{"formula": "amorphous NbSnZrOx (Nb:Sn:Zr = 46:41:13)", "xc": "ML-r²SCAN+rVV10", "remark": "a learned potential made the glass", "Young's modulus [GPa]": 101}
{"formula": "amorphous TeSe (atomic ratio Te:Se = 25:75)", "xc": "ML-r²SCAN+rVV10", "remark": "a learned potential made the glass", "Young's modulus [GPa]": 14.1}